Machine-learning estimates, not calculations

monoclinic HfO₂ (P2₁/c, #14), complex formed by an O self-interstitial and a vanadium interstitial defect
functional: surrogate HSE
remark: shallow levels aren't counted
(+3/+1) CTL above the VBM: 1.52 eV